Estimates, from a fitted model

For each compound: ML-estimated a-axis length [Angstrom]; ML-estimated Debye characteristic temperature [kelvins]
Im-3 NiAlAs$_{2}$, 5.82, 317
I4/m Sr$_{5}$Er$_{8}$Zn$_{4}$O$_{21}$, 8.5, 400
P-62m DyScAg, 7.4, 213
Fd-3m Ti4Cu2Se, 11.6, 357
P-3m1 Mg(ScC)$_{2}$, 3.59, 612
Fm-3m ZrVS$_{6}$, 7.5, 287
P-62c ZrRuSn, 7.4, 313
P4$_{1}$2$_{1}$2 La$_{2}$B$_{5}$Cl$_{21}$, 10.2, 186